Surrogate-model predictions for real and hypothetical materials (not calculations)

Q: What does ML-r²SCAN give for orthorhombic Hf8Co4Pd3 (Pmc2_1, no. 26)?
A: The transverse contraction ratio is 0.353.

Task: estimate the ML-r²SCAN result for tetragonal Mg3Rh4N (P4/mmm, no. 123).
Answer: transverse contraction ratio 0.290

Task: estimate the ML-r²SCAN result for trigonal Zr2TiC3 (P-3m1, no. 164).
Answer: transverse contraction ratio 0.205

Q: What does ML-r²SCAN give for WMn2GaN (P4/mmm)?
A: The transverse contraction ratio is 0.279.

Q: What does ML-r²SCAN give for tetragonal YFe5Sn (P4/nmm, no. 129)?
A: The transverse contraction ratio is 0.334.

Q: What does ML-r2SCAN+rVV10 give for triclinic O6H6AgLiN4 (P-1, no. 2)?
A: The transverse contraction ratio is 0.322.

Q: What does ML-r2SCAN+rVV10 give for monoclinic Ra6Pt2P (C2/m, no. 12)?
A: The transverse contraction ratio is 0.311.

Q: What does ML-r²SCAN give for Sr2Sc10CrSi2Se14 (P-6m2)?
A: The transverse contraction ratio is 0.253.

Task: estimate the ML-r²SCAN result for trigonal Mn2Cd3InGe4Mo6 (P3m1, no. 156).
Answer: transverse contraction ratio 0.306

Task: estimate the ML-r²SCAN result for monoclinic Nb9VMoC9 (C2/m, no. 12).
Answer: transverse contraction ratio 0.234

Q: What does ML-r²SCAN give for Ta2CrB2 (P4/mbm)?
A: The transverse contraction ratio is 0.198.

Task: estimate the ML-r²SCAN result for monoclinic Sr3CdB8S16 (P2, no. 3).
Answer: transverse contraction ratio 0.271